Formula	Symmetry	Functional	Lowest plasmon [eV]
tetragonal Y3Co2In	P4/mmm, #123	ML-r2SCAN	12.6
orthorhombic Sr2PaZnO5	Cmc2_1, #36	ML-r2SCAN	3.7
orthorhombic Y4NiV3	Pmm2, #25	ML-r2SCAN	12.6
trigonal Sc3PdCu8	P3m1, #156	ML-r2SCAN	11.3
tetragonal MgCuSi13Ag3Sn15	I4/mmm, #139	ML-r2SCAN	15.0
trigonal La3SmBe4Zn12Sb12	P-3m1, #164	ML-r2SCAN	14.2
tetragonal La5Rh4In	P4/mmm, #123	ML-r2SCAN	10.7
RhGe2	Pma2	ML-r2SCAN	19.1
orthorhombic Al4Ge5Pt13	Pbam, #55	ML-r2SCAN	18.8
monoclinic Y2Ta2RuPt2C3	Cm, #8	ML-r2SCAN	15.9
tetragonal Ca2La4Bi3N2	I4/mmm, #139	ML-r2SCAN+rVV10	5.7
monoclinic Sc4GaS3	C2/m, #12	ML-r2SCAN	17.5
tetragonal Sc4Nb4FeRu7	P4mm, #99	ML-r2SCAN	11.5
hexagonal WGaAl4	P6_322, #182	ML-r2SCAN	17.8
tetragonal Mg3Pd12Sn	P4/mmm, #123	ML-r2SCAN	11.5
tetragonal CaPtSn3	I4mm, #107	ML-r2SCAN	12.9
orthorhombic SrSiZn4	Pmma, #51	ML-r2SCAN	12.6
trigonal CuPt2Se6	P-31m, #162	ML-r2SCAN+rVV10	20.7
tetragonal YCu4SiP2	P4/nmm, #129	ML-r2SCAN	17.7
Sr2RhCu2	R-3m	ML-r2SCAN+rVV10	6.9
orthorhombic La2Cr5Si3	Ibam, #72	ML-r2SCAN	15.0
SnSrRuO4	I4mm	ML-r2SCAN	2.1
monoclinic Cu3GeSe3S	Cm, #8	ML-r2SCAN	7.8
YAsTa	I4/mmm	ML-r2SCAN+rVV10	17.8